These calculated values have been blurred a little, so none is exact.

Turning to C2/m MgV2O6(10-1) on P21/c La2SiO5(010), the approximate r2SCAN+rVV10 with HSE06 band edges conduction offset (film less substrate) amounts to about -2.9 eV.
Based on approximate HSE06, the transition level below conduction band (+1/-1) for an O-site vacancy adjacent to Li substituting for Zn in ZnO (zinc oxide) is estimated at 0.44 eV.
With the approximate r2SCAN+rVV10 with HSE06 band edges functional, the conduction offset (film less substrate) for the cubic potassium hexachloropalladate(IV) (100)/orthorhombic calcium scandate (001) heterojunction works out to about -3.78 eV.
At the approximate r2SCAN level, the segregation energy (from the interior of Ge) for interfacial H_i in Si$_{0.5}$Ge$_{0.5}$/Ge(001) (2D concentration of 1.55×10¹⁴ atoms per cm²) (remark: the alloy is an ordered stand-in) is -0.12 eV.
The approximate r2SCAN prediction for the top of the highest hop in which the guest moves of Ga migration by the vacancy mechanism in Ir (Fm-3m, fcc, on Ir's site, paired with a vacancy of Ir) is about 0.3 eV.
Our approximate r2SCAN estimate of the transition level above valence band (0/-1) for In substituting for Ga adjacent to Cu substituting for Ga in GaAs (gallium arsenide) is 0.07 eV.
Within approximate r2SCAN, the segregation energy (from the interior of Si0.75Ge0.25) for substitutional Mg on Ge or Si sites at the Si/Si$_{0.75}$Ge$_{0.25}$(001) heterointerface (2D concentration of 0.83×10¹⁴ atoms per cm²) (remark: the alloy is an ordered stand-in) comes to 0.09 eV.
Within the approximate HSE06 approximation, the binding energy (positive if they attract) (between neutral defects) for a S-site vacancy adjacent to O substituting for S in 2H-WS$_{2}$ (No. 194) takes the value about 0.2 eV.
Based on approximate r2SCAN, the binding energy (positive if they attract) (Y_Zr(-1) + Y_Zr(-1) → Y_Zr–Y_Zr(-2)) for Y substituting for Zr adjacent to Y substituting for Zr in zircon (ZrSiO$_{4}$) is estimated at -0.3 eV.
Method: approximate HSE06; property: binding energy (positive if they attract) (between neutral defects); structure: Ti substituting for Al adjacent to Ga substituting for Al in alpha-Al$_{2}$O$_{3}$; value: 0.15 eV.
The approximate r2SCAN number for the upper bound on the migration barrier (in all three dimensions) of interstitial Be (Be$_{\mathrm{i}}$) diffusion in HfSiO$_{4}$ (No. 141, zircon-type, 2+ charge state) is about 2.85 eV.
Approximate HSE06 predicts the segregation energy (from the interior of GaAs) for As- or P-site N at the In$_{0.5}$Ga$_{0.5}$P-on-GaAs(001) interface (2D concentration of 1.56×10¹⁴ atoms per cm²) to be about -0.2 eV.
The short answer is that the approximate r2SCAN migration barrier (along [0 0 1]) for diffusion of Hf-site Nb via Hf vacancies in HfO$_{2}$ (hafnium oxide) (No. 29, polar orthorhombic, 3- charge state) (remark: The r2SCAN search in the smaller supercell gave a path whose top lies 0.3 eV above this path's highest saddle in that same cell) is about 2.65 eV.
Method: approximate r2SCAN+rVV10 with HSE06 band edges; property: hole barrier from the lower sheet into the upper; structure: BiOCl on PdS2 (remark: this method failed a lab check: barrier for holes); value: about 2.33 eV.
For the unrelaxed work of separation of a ruthenium dioxide (110) contact to monolayer tin disulfide, approximate r2SCAN+rVV10 yields about 0.85 J/m².
